Estimates, from a fitted model

ML-estimated heat of formation [eV per atom]:
cubic AgP [Pm-3m, #221]: 0.02
PbZr4: -0.33
TmOF: -4.23
La3O4: -3.71
FeCl: -0.83
ZnH2: 0.04
YSi3: -0.43
Pr4Re2Ni3Mo3O22: -2.40
Cs2BeF4: -3.32
ErScO3: -3.94
NiCS3: -0.22
AgGe: 0.09
Na4Ge3Ru3S2O20: -1.72
orthorhombic Al5GdS9 [Cmc21, #36]: -1.52
Zr6ZnIn2: -0.35
SrTiNb2O8: -3.11
LuFO: -4.18
cubic Co0.5As2.92Rh0.5 [Im-3, #204]: -0.34
ScSF: -3.09
FeGaRh2: -0.51
W2Se3O12 [R-3]: -1.44
BeSeO4: -1.54
Nd2K: 0.07
cubic KMn2O4 [Fd-3m, #227]: -2.03